Machine-learning estimates, not calculations

Calculations on Si-site Ru with an adjacent Si vacancy, q = -2 in 4H-SiC with surrogate r2SCAN yield a long-range migration barrier of 3.58 eV.
With estimated HSE06, we obtain for B(i) in the +3 charge state in GeO2 (space group P3121) (α-quartz) a migration barrier of 0.86 eV.